formula	space group	method	longitudinal sound speed [km/s]
V2Ta2CaLiGe2	P2_1/m	ML-r2SCAN	4.3
SnGa2ZnAs4	I-42m	ML-r2SCAN+rVV10	4.8
Cr3In2O12	P-42_1c	ML-r2SCAN	4.4
Ni2NZn2P3	P63/mmc	ML-r2SCAN	6.3
SnAu3Bi4	R-3m	ML-r2SCAN	2.7
Hf3GeC	Cmcm	ML-r2SCAN	5.0
InSr3N	C2/m	ML-r2SCAN+rVV10	3.5
Au2MgIn4Al3	P-4m2	ML-r2SCAN	3.7
Ni12CuB5	Immm	ML-r2SCAN	6.8
CaH6Cr4O16	C2/c	ML-r2SCAN+rVV10	4.1
IrTiO4	I-4m2	ML-r2SCAN	6.6
Zr4Al24Co3Sn6Ir2	Pmmm	ML-r2SCAN	6.1
Tl4LaMg3	P4/mmm	ML-r2SCAN	2.9
Co2O7C2	C2	ML-r2SCAN+U	3.5
Y3Ni4In4	Immm	ML-r2SCAN	4.2
Hf6TaMn3Ni12	P4/mmm	ML-r2SCAN	4.7
Rh4Cu4Ga22ZnSc2	P4mm	ML-r2SCAN	4.7
Sc4Sb	Imma	ML-r2SCAN	5.2
AgNiSeO4Br	P-1	ML-r2SCAN+U	3.8
TiMnCuS4	Imma	ML-r2SCAN	5.8
lacunar spinel Mo4AlS8	F-43m	ML-r2SCAN	6.0
Ca4PdPt5	C2/m	ML-r2SCAN	3.8
AuMgNbTi	P3m1	ML-r2SCAN	4.6
Cu5Pd4	I4/mmm	ML-r2SCAN	4.8